Surrogate-model predictions

tetragonal TiAl(001)/cubic GdSb(100) junction | ML-r2SCAN+rVV10 | ideal work of separation: 2.9 J/m^2
cubic Pd(100)/orthorhombic PdSe2(001) junction | ML-r2SCAN+rVV10 (remark: this method failed a lab check: work of separation) | ideal work of separation: 1.8 J/m^2
hexagonal Tb(0001)/cubic LiCl(100) junction | ML-r2SCAN+rVV10 (remark: this method failed a lab check: work of separation) | ideal work of separation: 0.4 J/m^2
cubic RhSi(111)/hexagonal La(0001) junction | ML-r2SCAN+rVV10 | ideal work of separation: 3.8 J/m^2
P6322 Ni3N(11-21) on I4122 CdAs2(100) | ML-r2SCAN+rVV10 (remark: this method failed a lab check: work of separation) | ideal work of separation: 1.9 J/m^2
Fm-3m NaI(100) on I4/mmm Na2HgO2(110) | ML-r2SCAN+rVV10 | ideal work of separation: 0.3 J/m^2
tetragonal IrO2(110)/cubic ZrMo2(111) junction | ML-r2SCAN+rVV10 | ideal work of separation: 5.1 J/m^2
Im-3m W(110) on Pm-3m SrTiO3(100) | ML-r2SCAN+rVV10 (remark: this method failed a lab check: work of separation) | ideal work of separation: 2.2 J/m^2